These calculated values have been blurred a little, so none is exact.

Note on Fm-3m TaN(100) on P-62m CaAgAs(10-10) (remark: this method failed a lab check: a barrier's change between two metals on one substrate): Schottky barrier to the valence band with approximate r2SCAN+rVV10 with HSE06 band edges is about -0.04 eV.
Within the approximate r2SCAN (VASP, relaxed) approximation, the change in n-type Schottky barrier height for substitutional P on Si site 3 (3 Ti, 1 Ge and 2 Si neighbors) in the amorphous Ti0.50(Si,Ge)0.50 contact layer on Si0.5Ge0.5 (sample 17) takes the value 0.0 eV.
Our approximate DFT-r2SCAN estimate of the monovacancy formation energy for the Al–vacancy pair moving on the Rh sublattice in Rh is about 1.4 eV.
Result for the Ba_Hf–Cu_i center in monoclinic HfO2 (remark: the host may rearrange around Ba_Hf(0)), approximate DFT-HSE06 level, E_bind (neutral pair from neutral constituents, isolated defects minus complex): 5.11 eV.
If you need the E_bind (neutral pair from neutral constituents, isolated defects minus complex) for the F_O–N_O center in β-Ga2O3 (C2/m, monoclinic), approximate DFT-HSE06 gives 2.44 eV.
The approximate r2SCAN (VASP, relaxed, k points: 6) data give the E_seg relative to the bulk for silicon contacted by amorphous Zr0.50Si0.50 (sample 1) with Ga in place of Si at site 1 of plane 4 (4 neighboring Si atoms) as -0.3 eV.
The 3D migration energy barrier Em obtained with approximate DFT-HSE06 for B migration by the interstitial mechanism in Y2O3 (Ia-3, bixbyite, charge +3) is 2.47 eV.
For the E_seg (relative to bulk Si0.75Ge0.25) of Sn substituting for Ge or Si at the Si/Si0.75Ge0.25(001) interface (impurity sheet density 1.66×10¹⁴ cm⁻²) (remark: the alloy is an ordered stand-in), approximate DFT-r2SCAN yields about -0.05 eV.
Approximate r2SCAN+rVV10 with HSE06 band edges predicts the valence band discontinuity ΔEv (positive if higher in C) for the cubic C(111)/Y6WO12(10-11) interface to be about 1.5 eV.
Turning to the Al0.25Ga0.75As/GaAs(001) heterojunction with an interfacial Cu interstitial (impurity sheet density 1.56×10¹⁴ cm⁻²), the approximate DFT-HSE06 E_seg (relative to bulk GaAs) amounts to about -0.06 eV.
